Output of a DFT surrogate for possibly hypothetical materials

According to ML-DFT (r2SCAN), amorphous Hf92N8 oxynitride with 7% N (remark: a learned potential made the glass) has a static dielectric constant of 20.
At the ML-DFT (r2SCAN) level, amorphous Sb12Ge12S76 (remark: a learned potential made the glass) shows a static dielectric constant of 8.
At the ML-DFT (r2SCAN) level, B29C54N17 glass (density 3.254 g/cm³) (remark: a learned potential made the glass) shows a static dielectric constant of 11.
According to ML-DFT (r2SCAN), In0.63Ga0.2Hf0.17O1.585 glass (remark: a learned potential made the glass) has a static dielectric constant of 16.